## trigonal Cs$_2$PtC$_2$ (11$\bar{2}$0) on top of RbGaF$_4$ (001) (P4/mbm)
ML-r2SCAN+rVV10 with HSE06 band edges results
band offset VBM(Cs$_2$PtC$_2$) − VBM(RbGaF$_4$): 6.2 eV

## perovskite YScO$_3$ (110) on top of tetragonal MgAs$_4$ (100)
ML-r2SCAN+rVV10 with HSE06 band edges results
band offset VBM(YScO$_3$) − VBM(MgAs$_4$): -2.7 eV

## orthorhombic GeSe (100) on top of trigonal MgAl$_2$C$_2$ (0001)
ML-r2SCAN+rVV10 with HSE06 band edges results
band offset VBM(GeSe) − VBM(MgAl$_2$C$_2$): -0.3 eV

## tetragonal MgF$_2$ (100) on top of rhombohedral LaAlO$_3$ (01$\bar{1}$2)
ML-r2SCAN+rVV10 with HSE06 band edges results
band offset VBM(MgF$_2$) − VBM(LaAlO$_3$): -4.2 eV

## tetragonal Hg$_2$GeSe$_4$ (001) on top of InSe (0001) (P6$_3$/mmc)
ML-r2SCAN+rVV10 with HSE06 band edges results
band offset VBM(Hg$_2$GeSe$_4$) − VBM(InSe): 0.1 eV

## P-4m2 HgCdTe2(100) [zincblende (110)] on Pnma Sr3SiO(100)
ML-r2SCAN+rVV10 with HSE06 band edges results
band offset VBM(HgCdTe$_2$) − VBM(Sr$_3$SiO): -0.8 eV

## cubic NaCl (100) on top of orthorhombic MgGeN$_2$ (010)
ML-r2SCAN+rVV10 with HSE06 band edges results
band offset VBM(NaCl) − VBM(MgGeN$_2$): -2.1 eV

## post-perovskite CaPtO$_3$ (110) on top of tetragonal SnO$_2$ (110), coincidence cell 2
ML-r2SCAN+rVV10 with HSE06 band edges results
band offset VBM(CaPtO$_3$) − VBM(SnO$_2$): 1.7 eV

## zinc-blende AlSb (110) on top of tetragonal AlGaAs$_2$ (001) [zincblende (100)]
ML-r2SCAN+rVV10 with HSE06 band edges results
band offset VBM(AlSb) − VBM(AlGaAs$_2$): 0.2 eV

## orthorhombic LaFeO$_3$ (100) on top of marcasite-type OsSb$_2$ (110)
ML-r2SCAN+rVV10 with HSE06 band edges results
band offset VBM(LaFeO$_3$) − VBM(OsSb$_2$): -1.8 eV

## cubic RbH (100) on top of cubic CaTe (100)
ML-r2SCAN+rVV10 with HSE06 band edges results
band offset VBM(RbH) − VBM(CaTe): -1.8 eV

## orthorhombic AlTaO$_4$ (010) on top of tetragonal Ba$_2$CaWO$_6$ (110)
ML-r2SCAN+rVV10 with HSE06 band edges results
band offset VBM(AlTaO$_4$) − VBM(Ba$_2$CaWO$_6$): 0.0 eV

## antifluorite K$_2$S (110) on top of rhombohedral Sb$_2$Te$_3$ (0001)
ML-r2SCAN+rVV10 with HSE06 band edges results
band offset VBM(K$_2$S) − VBM(Sb$_2$Te$_3$): -0.7 eV

## aragonite-type NdBO$_3$ (101) on top of rhombohedral GeTe (11$\bar{2}$0)
ML-r2SCAN+rVV10 with HSE06 band edges results
remark: 4f levels left out
band offset VBM(NdBO$_3$) − VBM(GeTe): -3.0 eV

## I4/mmm Cs2HgO2(001) on Pbam PbZrO3(100), fit 2
ML-r2SCAN+rVV10 with HSE06 band edges results
band offset VBM(Cs$_2$HgO$_2$) − VBM(PbZrO$_3$): 0.3 eV

## rhombohedral CaPdF$_6$ (01$\bar{1}$2) on top of cubic PtP$_2$ (100)
ML-r2SCAN+rVV10 with HSE06 band edges results
band offset VBM(CaPdF$_6$) − VBM(PtP$_2$): -3.1 eV